compound, space group, theory, refractive index for 589 nm light polarised parallel to the c-axis
TlAg(SO4)2, C2/m, ML-r²SCAN shifted to the HSE06 gap, 1.85